Surrogate-model predictions

When a Gd2BiO2 (001) (I4/mmm)/Li2Te (111) (Fm-3m) junction is calculated with ML-estimated r²SCAN+rVV10 (remark: this method failed a lab check: work of separation), the ideal work of separation (W_sep) is 0.8 J/m2. When a Re (0001) (P6_3/mmc)/Cu6Sn5 (001) (C2/c) junction is calculated with ML-estimated r²SCAN+rVV10, the ideal work of separation (W_sep) is 3 J/m2. When an Ir2Si (001) (Pnma)/PbTe (100) (Fm-3m) junction is calculated with ML-estimated r²SCAN+rVV10 (remark: this method failed a lab check: work of separation), the ideal work of separation (W_sep) is 1.7 J/m2. When P4/mbm Nb3B2(110) on Cmcm FeAl6(100) is calculated with ML-estimated r²SCAN+rVV10, the ideal work of separation (W_sep) is 3.7 J/m2. When I4/mmm Bi2O2Se(112) on P63/mmc MnTe(10-10) is calculated with ML-estimated r²SCAN+rVV10, the ideal work of separation (W_sep) is 0.5 J/m2. We ran ML-estimated r²SCAN+rVV10 on a NdS (100) (Fm-3m)/Ge (100) (Fd-3m) junction (remark: this method failed a lab check: work of separation) and found that its ideal work of separation (W_sep) is 1.4 J/m2. When a TbZn (111) (Pm-3m)/TiN (100) (Fm-3m) junction is calculated with ML-estimated r²SCAN+rVV10, the ideal work of separation (W_sep) is 2 J/m2. When a CaCrO4 (100) (I4_1/amd)/CdTe (110) (F-43m) junction is calculated with ML-estimated r²SCAN+rVV10, the ideal work of separation (W_sep) is 0.5 J/m2. When Fm-3m ScSe(100) on P4mm PbTiO3(210) is calculated with ML-estimated r²SCAN+rVV10 (remark: this method failed a lab check: work of separation), the ideal work of separation (W_sep) is 1.8 J/m2. When a ScRh3 (100) (Pm-3m)/Sc2Si2O7 (110) (C2/m) junction is calculated with ML-estimated r²SCAN+rVV10 (remark: this method failed a lab check: work of separation), the ideal work of separation (W_sep) is 1.5 J/m2. We ran ML-estimated r²SCAN+rVV10 on a NiTe2 (0001) (P-3m1)/AgScO2 (0001) (R-3m) junction (remark: this method failed a lab check: work of separation) and found that its ideal work of separation (W_sep) is 1.2 J/m2. When a LaZn5 (11-21) (P6/mmm)/NbB (010) (Cmcm) junction is calculated with ML-estimated r²SCAN+rVV10, the ideal work of separation (W_sep) is 3.4 J/m2. When a PdAs2 (110) (Pa-3)/GeTe (11-20) (R3m) junction is calculated with ML-estimated r²SCAN+rVV10 (remark: this method failed a lab check: work of separation), the ideal work of separation (W_sep) is 1.3 J/m2. When a Ta (110) (Im-3m)/BaSnO3 (100) (Pm-3m) junction is calculated with ML-estimated r²SCAN+rVV10 (remark: this method failed a lab check: work of separation), the ideal work of separation (W_sep) is 3.2 J/m2. We ran ML-estimated r²SCAN+rVV10 on I-42m V3S(110) on Fm-3m TbAs(100) and found that its ideal work of separation (W_sep) is 1.9 J/m2. We ran ML-estimated r²SCAN+rVV10 on an Au (111) (Fm-3m)/ZnTe (111)B (F-43m) junction (remark: this method failed a lab check: work of separation) and found that its ideal work of separation (W_sep) is 0.9 J/m2. When a TaTe2 (20-1) (C2/m)/CaSb2O6 (10-11) (P-31m) junction is calculated with ML-estimated r²SCAN+rVV10 (remark: this method failed a lab check: work of separation), the ideal work of separation (W_sep) is 0.3 J/m2. We ran ML-estimated r²SCAN+rVV10 on a TiGe2 (010) (Fddd)/Tc (0001) (P6_3/mmc) junction and found that its ideal work of separation (W_sep) is 3.3 J/m2. We ran ML-estimated r²SCAN+rVV10 on a Be2C (111) (Fm-3m)/CaSnO3 (01-12) (R-3) junction and found that its ideal work of separation (W_sep) is 1.6 J/m2. When a Hf2Si (001) (I4/mcm)/BaSnO3 (100) (Pm-3m) junction is calculated with ML-estimated r²SCAN+rVV10 (remark: this method failed a lab check: work of separation), the ideal work of separation (W_sep) is 3.6 J/m2. When an YPtSb (110) (F-43m)/IrSb3 (110) (Im-3) junction is calculated with ML-estimated r²SCAN+rVV10, the ideal work of separation (W_sep) is 1.9 J/m2. We ran ML-estimated r²SCAN+rVV10 on Pm-3m VTc(111) on Pmn21 Cu2ZnSiS4(010) (remark: this method failed a lab check: work of separation) and found that its ideal work of separation (W_sep) is 2.2 J/m2. When a TaN (11-20) (P-6m2)/ScPt3 (111) (Pm-3m) junction is calculated with ML-estimated r²SCAN+rVV10, the ideal work of separation (W_sep) is 4.5 J/m2. We ran ML-estimated r²SCAN+rVV10 on an Y2BiO2 (103) (I4/mmm)/Gd2BiO2 (101) (I4/mmm) junction and found that its ideal work of separation (W_sep) is 1.3 J/m2. When P63/mmc Ti2InN(0001) on Pnnm Pd2B(110) is calculated with ML-estimated r²SCAN+rVV10, the ideal work of separation (W_sep) is 4.1 J/m2. We ran ML-estimated r²SCAN+rVV10 on a TiH2 (101) (I4/mmm)/LaRu2 (110) (Fd-3m) junction and found that its ideal work of separation (W_sep) is 3 J/m2. We ran ML-estimated r²SCAN+rVV10 on a ZrMo2 (100) (Fd-3m)/BN (0001) (P6_3/mmc) junction (remark: this method failed a lab check: work of separation) and found that its ideal work of separation (W_sep) is 0.8 J/m2. When an YCu5 (0001) (P6/mmm)/ScNi2 (111) (Fd-3m) junction is calculated with ML-estimated r²SCAN+rVV10, the ideal work of separation (W_sep) is 4.2 J/m2. We ran ML-estimated r²SCAN+rVV10 on a Ti2AlN (0001) (P6_3/mmc)/Y2BiO2 (103) (I4/mmm) junction and found that its ideal work of separation (W_sep) is 2.7 J/m2. When Fm-3m ScS(100) on P21/c LaTaO4(001) is calculated with ML-estimated r²SCAN+rVV10 (remark: this method failed a lab check: work of separation), the ideal work of separation (W_sep) is 1 J/m2. We ran ML-estimated r²SCAN+rVV10 on P63/mmc Mg(0001) on R32 Ni3S2(10-11) and found that its ideal work of separation (W_sep) is 1.6 J/m2. When an YbPd (110) (Pm-3m)/WSe2 (0001) (P6_3/mmc) junction is calculated with ML-estimated r²SCAN+rVV10 (remark: this method failed a lab check: work of separation), the ideal work of separation (W_sep) is 1 J/m2.